Estimates, from a fitted model

For each compound: ML-estimated bulk modulus K [GPa]; ML-estimated formation enthalpy [eV atom⁻¹]; ML-estimated volume per atom [Å³]; ML-estimated shear modulus [gigapascals]; ML-estimated thermal conductivity [W/m·K]
K3Dy2Br9 [P-3m1] | 14.8 -2.1 34.3 7.4 0.63
Sc2MoO6 | 168 -3.0 11.56 69 5.8
CaSeO | 59 -2.0 18.98 26.6 2.93
trigonal Mg₀.₉₉Mn₀.₀₁O₂H₂ [P3̄m1] | 41.0 -1.9 8.20 37.0 15.7
LiF₀.₇H₀.₃ | 54 -2.4 8.33 45.5 5.9
Sb₂Te₂O | 37.2 -0.49 26.6 18.3 0.87
CdFePF | 87 -1.2 15.06 37.7 3.57
SiRuO₄ | 158 -2.1 10.44 86 12.7
Ta4O5 | 254 -2.3 11.66 117 5.7
Ca₅As₃ | 47.9 -1.2 26.7 30.2 2.14
LaCrSe₉Ge₃ | 36.2 -0.73 25.8 16.6 0.84
TiTe₄ | 37.1 -0.48 28.6 20.5 5.9
CuH₂ | 60 0.13 7.43 28.5 5.9
Ca₄Mn₃Al₃CO₁₅ | 122 -2.9 11.54 55 2.92
tetragonal SrBRu₃ [P4mm] | 146 -0.09 15.97 67 16.0
PrAlS3 | 83 -1.9 20.7 39.6 1.40